1. Sr3TeS2 in Immm, (001) surface: ML-r2SCAN+rVV10 surface energy 0.56 J m⁻²
2. B1 Ca3 O3 P1 in #194, (10-12) facet: ML-DFT-r2SCAN IP 2.48 eV